# Output of a DFT surrogate for real and hypothetical materials (not simulated directly)

We ran ML-r2SCAN on Bi2ZrO5 [R-3m] and found that its α_h is 2.6. When Cd2Cu2La2S5 [I4/mmm] is calculated with ML-r2SCAN, the reflectance at the dip is 21 %. We ran ML-r2SCAN+rVV10 on hexagonal TaS2(0001)/hexagonal Tb(0001) and found that its work function of TaS2 minus that of Tb is 2.7 eV. When Al0.125Ga0.875As0.8125P0.1875/Al0.6875Ga0.3125As on GaAs(001) is calculated with ML-HSE06+SOC, the predicted E_g(Al0.125Ga0.875As0.8125P0.1875) is 1.6 eV. When Ti6VIr5 [Cmmm] is calculated with ML-r2SCAN, the maximum plasma frequency is 4.6 eV. When CuLaTe2 [R-3m] is calculated with ML-HSE06, the linear birefringence is 0.10. We ran ML-r2SCAN+rVV10 on WMo2Te6 [P-6m2] and found that its hole effective mass along [001] is 4 mₑ. We ran ML-r2SCAN on AgRhZn2 [P4/mmm] and found that its mean acoustic wave velocity is 2.7 km s⁻¹. When CrGa2Ni2 [Pmma] is calculated with ML-r2SCAN, the bulk-to-shear modulus ratio is 2.2. When BaCaCo2F8 [P-1] is calculated with ML-r2SCAN+U, the logarithmic derivative of the magnetic moment with respect to volume is 0.0. When HfMn2Pt2Cu2As4 [Pm] is calculated with ML-r2SCAN, the electronic density of states at the Fermi level N(E_F) is 0.31 per eV per atom. We ran ML-r2SCAN on BIrMgNi2 [P4/mmm] and found that its speed of sound (transverse waves) is 3.1 km s⁻¹. When Ca2InO6Ta [P2_1/c] (300 K) is calculated with ML-r2SCAN, the phononic thermal diffusivity is 1.8 mm²/s. We ran ML-r2SCAN on As3C3Ge2Hf4Zr4 [Fm-3m] and found that its ε_2 at 633 nm is 17. We ran ML-r2SCAN+U on MnO6Rh2Zn [R3] and found that its largest sphere-integrated spin magnetic moment is 2.8 Bohr magnetons. We ran ML-r2SCAN+SOC on MgBi2B2O7 [Pnma] and found that its conduction band spin splitting parameter α_c is 0.000 eV Å. When β-AgAlO2 is calculated with ML-r2SCAN, the hole DOS effective mass is 10 mₑ. When Sn2Te6Ti [C2/m] is calculated with ML-r2SCAN+rVV10, the maximum plasma frequency is 2.8 eV. When monoclinic Cl6K2Sn is calculated with ML-r2SCAN shifted to the HSE06 gap+SOC, the refractive index at 589 nm is 1.8. We ran ML-r2SCAN+U on CoF6NiPd [P-31c] and found that its Debye temperature (Θ_D) is 336 K. When PbS6TeY2Zn3 [Cc] is calculated with ML-r2SCAN+SOC, the conduction band spin splitting parameter α_c is 0.528 eV Å. We ran ML-r2SCAN on LiO2Sm [C2] (300 K) and found that its heat-carrier mean free path (median) is 34 nm. When Ta2Sn6TeO18 [Pm] is calculated with ML-r2SCAN, the phonon band centre is 357 cm^-1. We ran ML-r2SCAN on CsNaO5TaY [P4/nmm] and found that its E_form (SOC) is -3.0 eV per atom. When P21 HfZrO4(102) [ferroelectric hafnia (210)] on P-6m2 InSe(0001) is calculated with ML-r2SCAN+rVV10 with HSE06 band edges, the conduction band discontinuity ΔE_c (positive if higher in HfZrO4) is 3.2 eV. When Ca2IrPd [Fm-3m] is calculated with ML-r2SCAN, the C12 is 59 GPa. When As2SbSc2Zr2 [P4/m] is calculated with ML-r2SCAN, the electrical resistivity times electron mean free path (ρ·λ) for transport along the best axis is 22 ×10⁻¹⁶ Ω m². We ran ML-r2SCAN+rVV10 on amorphous Ni oxynitride with 17% N (remark: a learned potential made the glass) and found that its average cation coordination is 4.6. We ran ML-r2SCAN+rVV10 on La3ZrAg3SnGeTe10 [Cmcm] and found that its predicted direct band gap with SOC is 0.6 eV. We ran ML-r2SCAN on Ga3La2Zn6 [P-62m] and found that its reflectivity for light of wavelength 450 nm is 57 %. We ran ML-r2SCAN on CoMn2Zn [Fm-3m] and found that its spin polarization at E_F is 26 %. When Nb4Se8Si [P6_3mc] is calculated with ML-r2SCAN, the lightness (L*) is 67.